Surrogate-model predictions

4H-SiC in P63mc, Br on Si's site next to N on C's site; surrogate HSE; pairing energy (energy cost of separating the pair) for Br_Si⁻¹ + N_C⁺¹ + e⁻ → (Br_Si–N_C)⁻¹ 1.89 eV
InGaZnO4 (IGZO) in P2/m, #10, Si–Y complex (Si_In–Y_In), ordered alloy; ML-estimated HSE; pairing energy (energy cost of separating the pair) for Si_In⁺¹ + Y_In⁰ → (Si_In–Y_In)⁺¹ 0.2 eV
C (carbon) in Fd-3m, #227, S–Li complex (S_C–Li_i); ML-predicted HSE; pairing energy (energy cost of separating the pair) for S_C⁺¹ + Li_i⁺¹ → (S_C–Li_i)⁺² -0.36 eV
SnO2 in P42/mnm, vanadium migration by the interstitial mechanism, rutile, charge +5; estimated r²SCAN; migration barrier 0.64 eV
alpha-quartz silica, Hf–S complex (Hf_Si–S_O); ML-HSE; pairing energy (energy cost of separating the pair) for neutral pair from neutral constituents 0.08 eV
InP (indium phosphide), Ga–Co complex (Ga_P–Co_i); surrogate HSE (remark: shallow levels aren't counted); (0/−1) charge transition level below the CBM 0.3 eV
ferroelectric orthorhombic hafnia, Re–Co complex (Re_Hf–Co_i); ML-estimated HSE; pairing energy (energy cost of separating the pair) for Re_Hf⁺² + Co_i⁺² → (Re_Hf–Co_i)⁺⁴ -0.45 eV
α-tin monoxide in P4/nmm, #129, Sb–Ti complex (Sb_Sn–Ti_Sn); surrogate HSE; pairing energy (energy cost of separating the pair) for Sb_Sn⁺¹ + Ti_Sn⁰ → (Sb_Sn–Ti_Sn)⁺¹ 0.01 eV
zinc-blende GaP in F-43m, C on P's site next to a vacancy of Ga; ML-predicted HSE (remark: shallow levels aren't counted); (−1/−2) charge transition level above the VBM 0.92 eV
CdTe (cadmium telluride), migration of the Ti_Cd–v_Cd pair, q=-3; surrogate HSE; migration barrier 1.4 eV
2H-molybdenum disulphide in P6_3/mmc, #194, Ga–W complex (Ga_Mo–W_Mo); ML-estimated HSE; pairing energy (energy cost of separating the pair) for Ga_Mo⁻¹ + W_Mo⁰ → (Ga_Mo–W_Mo)⁻¹ -0.12 eV
cubic BAs in F-43m, Be on B's site next to Hf on B's site; estimated HSE; pairing energy (energy cost of separating the pair) for neutral pair from neutral constituents 2.34 eV